Machine-learning estimates, not calculations

* wurtzite GaN, C_{Ga}-Ta_{Ga}: estimated HSE06 (remark: shallow levels aren't counted) (2+/+) thermodynamic transition level above the valence band edge 2.33 eV
* BeO (space group P63mc), Pt migration by the interstitial mechanism, wurtzite, charge 0: ML-r2SCAN migration barrier 1.09 eV
* HfZrO4 (space group Pc), P_{O}-W_{Hf}, an ordered alloy: ML-predicted HSE06 (remark: shallow levels aren't counted) (4-/5-) thermodynamic transition level above the valence band edge 5.52 eV
* m-ZrO2, Cl-on-O substitution adjacent to an interstitial vanadium atom: surrogate HSE06 binding energy E_b for Cl_{O} (q = -1) + vanadium_{i} (q = -1) -> (Cl_{O}–vanadium_{i}) (q = -2) (energy cost of separating the pair) 0.7 eV
* zinc-blende CdTe (space group F-43m), C on Te's site next to Ga on Cd's site: estimated HSE06 (remark: shallow levels aren't counted) (+/-) thermodynamic transition level above the valence band edge 0.17 eV
* C-type Sc2O3, Ge_{Sc}-Ti_{Sc}: surrogate HSE06 binding energy E_b for neutral pair from neutral constituents (energy cost of separating the pair) 1.18 eV
* bixbyite In2O3 (space group Ia-3), As on In's site next to interstitial Cu: estimated HSE06 binding energy E_b for As_{In} (q = 0) + Cu_{i} (q = +1) -> (As_{In}–Cu_{i}) (q = +1) (energy cost of separating the pair) 0.91 eV
* InGaZnO4 (space group P2/m), F_{O}-Y_{Ga}, an ordered alloy: ML-predicted HSE06 binding energy E_b for Fermi level in the middle of the gap (energy cost of separating the pair) 0.25 eV
* rutile SnO2 (space group P42/mnm), Ca on Sn's site next to Ta on Sn's site: estimated HSE06 binding energy E_b for Fermi level at the valence band maximum (energy cost of separating the pair) 0.18 eV
* 2H-MoS2, Al_{Mo}-Mg_{Mo}: ML-predicted HSE06 binding energy E_b for Al_{Mo} (q = -1) + Mg_{Mo} (q = -2) -> (Al_{Mo}–Mg_{Mo}) (q = -3) (energy cost of separating the pair) -0.02 eV
* monoclinic HfO2, Al_{Hf}-P_{Hf}: estimated HSE06 (remark: shallow levels aren't counted) (2+/+) thermodynamic transition level above the valence band edge 0.45 eV
* alpha-quartz SiO2, Ge_{Si}-P_{O}: ML-HSE06 (remark: shallow levels aren't counted) (0/-) thermodynamic transition level above the valence band edge 3.9 eV
* Si2N2O (space group Cmc2_1), Na_{Si}-Mn_{i}: estimated HSE06 (remark: shallow levels aren't counted) (-/2-) thermodynamic transition level above the valence band edge 2.99 eV
* sapphire (Al2O3), C_{O}-Cl_{i}: ML-estimated HSE06 binding energy E_b for C_{O} (q = +6) + Cl_{i} (q = +1) -> (C_{O}–Cl_{i}) (q = +7) (energy cost of separating the pair) -1.08 eV
* 2H-WS2 (space group P63/mmc), vacancy of W next to interstitial O: estimated HSE06 binding energy E_b for neutral pair from neutral constituents (energy cost of separating the pair) 1.35 eV
* C (space group Fd-3m), Mn migration by the interstitial mechanism, diamond-cubic, charge +3: ML-predicted HSE06 migration barrier 2.44 eV
* β-Ga2O3 (space group C2/m), B_{Ga}-H_{i}: estimated HSE06 binding energy E_b for Fermi level at the host's own trapped hole's level (energy cost of separating the pair) 0.23 eV
* cuprite (Cu2O), Lu_{Cu}-Cr_{i}: ML-predicted HSE06 (remark: shallow levels aren't counted) (3+/2+) thermodynamic transition level above the valence band edge 0.22 eV
* cubic GaP, S_{P}-Mn_{i}: ML-predicted HSE06 binding energy E_b for S_{P} (q = +1) + Mn_{i} (q = +1) -> (S_{P}–Mn_{i}) (q = +2) (energy cost of separating the pair) -0.36 eV
* cubic ZnTe, C_{Te}-I_{Te}: surrogate HSE06 binding energy E_b for C_{Te} (q = -2) + I_{Te} (q = +1) -> (C_{Te}–I_{Te}) (q = -1) (energy cost of separating the pair) 0.69 eV
* zinc-blende SiGe, Bi_{Si}-Ta_{Ge}, an ordered alloy: surrogate HSE06 (remark: shallow levels aren't counted) (2+/0) thermodynamic transition level above the valence band edge 0.57 eV
* zircon-type HfSiO4 (space group I4_1/amd), diffusion of interstitial C, neutral charge state: surrogate r2SCAN migration barrier 1.86 eV
* wurtzite AlN, B_{Al}-Mn_{Al}: estimated HSE06 binding energy E_b for Fermi level at the conduction band minimum (energy cost of separating the pair) 0.2 eV
* wurtzite zinc(II) oxide, N substituting for O complexed with B substituting for Zn: estimated HSE06 (remark: shallow levels aren't counted) (3+/+) thermodynamic transition level above the valence band edge 0.44 eV